Output of a DFT surrogate for real and hypothetical materials

We ran ML-DFT (r2SCAN) on the a-HfO2/PtZr interface (remark: a learned potential made the glass; this method failed a lab check) and found that its EWF is 3.64 eV. When double-layer TaSe2Br2 is calculated with ML-r2SCAN+rVV10 (remark: this method failed a lab check), the energy per unit area required to separate the layers is 0.231 J m⁻². We ran ML-DFT (r2SCAN) on ordered Ge0.625Si0.375O2 (space group P3_121, trigonal) (remark: without LO-TO splitting) and found that its ω_max(Γ) is 1127 cm⁻¹. We ran ML-DFT (r2SCAN) on CaAu2Ga3 (space group C2/m) and found that its plasma energy is 4.74 eV. When amorphous Ga54Si37Ti9 oxide is calculated with ML-r2SCAN+rVV10 (remark: a learned potential made the glass), the ΔE_form is -2.48 eV atom⁻¹. We ran an ML model of a dielectric-dependent hybrid + SOC on BaTiO3/La0.5Bi0.5ScO3 on K0.5Na0.5NbO3(001) (remark: this method failed a lab check) and found that its valence band discontinuity ΔEv (positive if higher in BaTiO3) is -0.72 eV. We ran ML-r2SCAN+rVV10 on Al2Ba3Se6 (space group C2/m, monoclinic) and found that its estimated E_gap is 2.54 eV. We ran ML-r2SCAN+rVV10 with HSE06 band edges on the F_Se defect in InSbSe (space group Pm, monoclinic) (Δμ at the growth limit of lowest defect ΔHf) (remark: further charges may be stable) and found that its formation energy with the Fermi level at midgap is 1.33 eV.